Learned estimates of DFT results for materials that may not exist (not simulated directly):

BiCd3Zn3Te (Pmn2_1)
functional: ML-r²SCAN
shear modulus G: 14.4 GPa

Rb3NaSeSCO3 (P31m)
functional: ML-r²SCAN
shear modulus G: 8.7 GPa

HfSi64 (P-43m)
functional: ML-r²SCAN
shear modulus G: 61 GPa

Bi2AlHo3Te9 (P1)
functional: ML-r²SCAN+U+rVV10
shear modulus G: 15.3 GPa

SmRu4La6 (P4/mbm)
functional: ML-r²SCAN
shear modulus G: 17.8 GPa

BeCo2Fe (I-4m2)
functional: ML-r²SCAN
shear modulus G: 93 GPa

Sr2VN3 (P4/mmm)
functional: ML-r²SCAN+rVV10
shear modulus G: 52 GPa

MgInAl (C2/m)
functional: ML-r²SCAN
shear modulus G: 16.2 GPa